interface of AlAs1−xPx (x = 0.375) with AlAs1−xSbx (x = 0.25) on ZnS0.8125Se0.1875(110) by ML-HSE06 with spin–orbit coupling (remark: this method failed a lab check) → valence band offset of AlAs0.625P0.375 with respect to AlAs0.75Sb0.25 -0.80 eV
interface of In0.25Al0.3125Ga0.4375N with InxAl1−xN (x = 0.0625) on In0.125Al0.875N(10−10) by ML-HSE06 with spin–orbit coupling (remark: this method failed a lab check) → valence band offset of In0.25Al0.3125Ga0.4375N with respect to In0.0625Al0.9375N 0.73 eV
GaAs0.5P0.5/GaAs0.25P0.75 on GaAs(001) by ML-HSE06 with spin–orbit coupling (remark: this method failed a lab check) → valence band offset of GaAs0.5P0.5 with respect to GaAs0.25P0.75 0.05 eV
interface of InxAl1−xP (x = 0.6875) with InxAl1−xAs (x = 0.0625) on AlAs0.125P0.875(001) by ML-HSE06 with spin–orbit coupling (remark: this method failed a lab check) → valence band offset of In0.6875Al0.3125P with respect to In0.0625Al0.9375As -0.10 eV